{"compound": "O₈Te₃Zn₂", "space_group": "Pc", "method": "ML-DFT-HSE06", "estimated energy band gap [eV]": 4.5}
{"compound": "Mg₂NP₃Sn₂", "space_group": "C2", "method": "ML-r²SCAN+rVV10", "direction-averaged phonon thermal conductivity of the isotopically pure crystal at 300 K from the Boltzmann transport equation with r2SCAN [W/(m·K)]": 18}
{"compound": "ScRh on an InAs (001) substrate", "method": "ML-r²SCAN with HSE06 band edges", "remark": "this method failed a lab check", "φBn [eV]": -0.6}
{"compound": "P6/mmm BaAg5(0001) on Pnma SrCO3(100)", "method": "ML-r²SCAN+rVV10", "remark": "this method failed a lab check", "work per unit area to separate the interface into two free surfaces [J/m2]": 0.6}
{"compound": "BP", "space_group": "F-43m", "system": "Be on B's site", "method": "ML-r²SCAN with HSE06 band edges", "remark": "further charges may be stable", "(+/0) donor level above the valence band [eV]": 0.0}
{"compound": "Sr2Ag(BiO4)2", "space_group": "I222", "method": "ML-DFT-r2SCAN", "average electron effective mass [m_0]": 3}
{"compound": "B₃NdO₆", "space_group": "Pmmm", "method": "ML-DFT-HSE06", "remark": "4f levels left out", "estimated energy band gap [eV]": 6.8}
{"compound": "Cu3NP", "space_group": "R-3m", "method": "ML-r²SCAN+rVV10", "estimated energy band gap [eV]": 0.0}